Estimates, from a fitted model

Columns: ML-estimated electrical resistivity [μΩ·cm]; ML-estimated coefficient of thermal conductivity [W/m·K]
orthorhombic Ce$_{11}$Al$_{0.9}$In$_{8.1}$Zn$_{4}$ (Cmmm): 184 1.26
tetragonal PrB$_{2}$Rh$_{2}$ (I4/mmm): 47.3 21.6
La$_{3}$Y: 78 10.8
Ni$_{0.9}$Cu$_{0.1}$Te: 63 13.7
Ge7Rh3: 98 3.84
SrMgAu: 23.4 32.6
Co$_{0.56}$Ru$_{0.44}$: 18.2 46.5
HoTlNi: 82 10.5